Approximate values from a learned model (not calculations):

Q: What does ML-HSE06 give for monoclinic KNa2GdI6 [C2, no. 5]?
A: The predicted electronic band gap is 4.14 eV.

Q: What does ML-HSE06 give for Ti15S16 [Cm]?
A: The predicted electronic band gap is 0.00 eV.

Task: estimate the ML-HSE06 result for monoclinic TiSe2O8 [C2/m, no. 12].
Answer: predicted electronic band gap 4.15 eV

Task: estimate the ML model of an optimally tuned hybrid with spin-orbit coupling result for tetragonal CaBeSi2As4 [I-4, no. 82].
Answer: predicted electronic band gap 1.49 eV

Task: estimate the ML-HSE06 result for rhombohedral SrCaU2O8 [R-3m, no. 166].
Answer: predicted electronic band gap 3.62 eV

Task: estimate the ML-GW (G₀W₀@r2SCAN) result for orthorhombic Al7In7As10Se6 [Pmc2_1, no. 26].
Answer: predicted electronic band gap 1.78 eV

Q: What does ML-HSE06+D3 give for monoclinic SiSnS4 [P2/m, no. 10]?
A: The predicted electronic band gap is 1.44 eV.

Q: What does ML-HSE06 give for o-MgB12C2?
A: The predicted electronic band gap is 2.91 eV.